Crystal & Space group & System & Method & Remark & Result \\
\hline
B2IrRh & Pnma & (100) surface & ML-r2SCAN & - & workfunction 4.99 eV \\
β-Ga2O3/β-Al1.5In0.5O3 on β-AlIn0.25Ga0.75O3(−201) & - & - & an ML model of a dielectric-dependent hybrid + spin-orbit coupling & this method failed a lab check & valence band lineup (β-Ga$_{2}$O$_{3}$ measured from β-Al$_{1.5}$In$_{0.5}$O$_{3}$) 0.02 eV \\
InGaHfF6 & P3m1 & - & ML-r²SCAN+rVV10 & - & predicted VBM–CBM gap 3.50 eV \\
interface of β-AlIn$_{x}$Ga$_{1-x}$O$_{3}$ (x = 0.5) with β-Al$_{x}$In$_{1-x}$GaO$_{3}$ (x = 0.5) grown on β-In$_{0.25}$Ga$_{1.75}$O$_{3}$(001) & - & - & an ML model of a dielectric-dependent hybrid + spin-orbit coupling & this method failed a lab check & conduction band lineup (β-Al$_{0.5}$In$_{0.5}$GaO$_{3}$ measured from β-AlIn$_{0.5}$Ga$_{0.5}$O$_{3}$) -0.15 eV \\
Ag1 Hf1 Rb2 & Cmcm & (110) slab & ML-r2SCAN & - & surface energy γ 0.17 J m-2 \\
Ba1 Na4 S2 Se1 & P4/mmm & - & ML-r2SCAN & - & hole mass 1.30 m_0 \\
Ag1 Ba1 S3 Sc1 & Cmcm & - & ML-HSE06 with spin-orbit coupling where it matters & - & CBM effective mass 0.83 m_0 \\
Mn1 O6 Ti1 W1 & P-31c & - & ML-HSE06 & - & ε$_{inf}$ 4.97 \\
C$_{6}$H$_{7}$ScO$_{3}$ & P2$_{1}$ & - & ML-r²SCAN+rVV10 & - & hole mass 5.6 m_0 \\
Bi12 Ir4 Li1 & I4$_{1}$/amd & - & ML-r²SCAN+rVV10 & - & compression modulus 86 GPa \\
Ga1 Hf1 Pt1 & Cmcm & - & ML-r2SCAN & - & predicted VBM–CBM gap 0.00 eV \\
Au2 Ga3 Pt1 Ti3 & Pmmm & - & ML-r2SCAN & - & formation energy -0.57 eV/atom \\